Calculated results with some random noise added

Compound	Space group	System	Theory	Energy of the 0/-1 transition below the conduction band bottom [eV]
HfZrO4	Pc	Al-on-Hf substitution with Ta occupying one Hf site as its nearest neighbour, an ordered alloy	approximate HSE06	1.06